Estimates, from a fitted model

# ML-estimated band gap [electron volts]; ML-estimated volume per atom [Å³]; ML-estimated incompressibility [GPa]
Sr$_{8.007}$Ge$_{2.043}$Bi$_{7.949}$Se$_{23.97}$Te$_{0.03}$, 0.69 28 41.3
TlBi$_{0.2}$Sb$_{0.8}$Te$_{2}$, 0.18 33 34.8
Ta0.01Nb0.99BiW2O8, 1.64 13.4 103
Mg$_{0.93}$Mn$_{0.07}$O, 5.47 9.5 165
CdO0.88F0.12, 2.71 13.5 135
RbBa0.03PPb0.97S4, 2.60 27 18.7
Cu0.95Ag0.05F2, 3.40 11.7 72
B0.9C0.1N, 5.53 9.3 137
Zn$_{0.08}$Cd$_{0.92}$Te, 1.56 33 41.8
AuI$_{3}$, 1.00 38 13.0
Er2NiB4O10, 4.23 9.1 190
SmTa4BPt2S15, 1.24 21 53
MgSbS$_{3}$, 1.98 23 33.6
InAsO, 1.03 18.4 69
ZnLaNaTe$_{3}$, 1.76 32 25.2
La3Mg8Ta3V2O25, 3.45 11.8 128